{"compound": "TiCrAs", "space_group": "Pnma", "method": "ML-DFT-r2SCAN", "interband ε2 (5 eV)": 9.3}
{"compound": "Al7Fe14SbMoF", "space_group": "P21", "method": "ML-DFT-r2SCAN", "interband ε2 (5 eV)": 7.91}
{"compound": "SrSbSi", "space_group": "P21/m", "method": "ML-r2SCAN+rVV10", "interband ε2 (5 eV)": 8.33}
{"compound": "CaMgAu4", "space_group": "P6/mmm", "method": "ML-DFT-r2SCAN", "interband ε2 (5 eV)": 4.95}
{"compound": "SrFeIn", "space_group": "P21/c", "method": "ML-DFT-r2SCAN", "interband ε2 (5 eV)": 4.36}
{"compound": "Ba2PdIn4Ga3", "space_group": "Pnma", "method": "ML-DFT-r2SCAN", "interband ε2 (5 eV)": 5.05}
{"compound": "NbRh12", "space_group": "I4/mmm", "method": "ML-DFT-r2SCAN", "interband ε2 (5 eV)": 5.48}
{"compound": "Ca2AuZn", "space_group": "F-43m", "method": "ML-DFT-r2SCAN", "interband ε2 (5 eV)": 4.40}
{"compound": "Y2Ru4InGe3", "space_group": "P-4m2", "method": "ML-DFT-r2SCAN", "interband ε2 (5 eV)": 7.73}
{"compound": "Zr2Ta", "space_group": "P2/c", "method": "ML-DFT-r2SCAN", "interband ε2 (5 eV)": 10.6}
{"compound": "Ta2V2AuC3", "space_group": "P63/mmc", "method": "ML-DFT-r2SCAN", "interband ε2 (5 eV)": 11.0}
{"compound": "InGa14Au", "space_group": "Amm2", "method": "ML-DFT-r2SCAN", "interband ε2 (5 eV)": 1.80}
{"compound": "Ca2MgAg4Ga3", "space_group": "P-4m2", "method": "ML-DFT-r2SCAN", "interband ε2 (5 eV)": 4.61}
{"compound": "La3IrTi3", "space_group": "Cmcm", "method": "ML-DFT-r2SCAN", "interband ε2 (5 eV)": 6.95}
{"compound": "AgSrPdZn", "space_group": "R3m", "method": "ML-r2SCAN+rVV10", "interband ε2 (5 eV)": 3.01}
{"compound": "Y5Hf3Co10Ag2", "space_group": "P4/mmm", "method": "ML-DFT-r2SCAN", "interband ε2 (5 eV)": 8.6}